Machine-learning estimates, not calculations

Compound  Symmetry  Case  Method  Remark  Result
zinc blende CdTe  -  vacancy-mediated I diffusion on the Te sublattice, charge state +1  estimated HSE06  -  migration barrier 1.71 eV
wurtzite ZnO  P6_3mc  I on the O site paired with Ag on the Zn site  surrogate HSE06  -  binding energy of the complex for (Ag(Zn)-I(O)) (q = +3) from Ag(Zn) (q = +1) + I(O) (q = +2) (positive if bound) 0.78 eV
wurtzite GaN  P63mc  Mg on Ga's site next to interstitial Cl  ML-predicted HSE06  shallow levels aren't counted  acceptor ionization energy (0/−1) 2.88 eV
InGaZnO4  P2/m  Nb on the In site paired with Ge on the Zn site, ordered alloy phase  estimated HSE06  -  binding energy of the complex for (Ge(Zn)-Nb(In)) (q = +4) from Ge(Zn) (q = +2) + Nb(In) (q = +2) (positive if bound) -1.01 eV
cubic Y2O3  Ia-3  interstitial Mn paired with Mg on the Y site  estimated HSE06  shallow levels aren't counted  (+1/0) defect level above the top of the valence band 3.11 eV
β-Si3N4  -  O on the N site paired with Be on the Si site  estimated HSE06  shallow levels aren't counted  acceptor ionization energy (0/−1) 0.53 eV
ferroelectric orthorhombic HfO2  -  interstitial Co paired with Lu on the Hf site  surrogate HSE06  -  binding energy of the complex for (Lu(Hf)-Co(i)) (q = -1) from Lu(Hf) (q = -1) + Co(i) (q = 0) (positive if bound) 0.22 eV
beta-Ga2O3  C2/m  Ti on Ga's site next to interstitial Fe  estimated HSE06  shallow levels aren't counted  (+3/+2) defect level above the top of the valence band 1.73 eV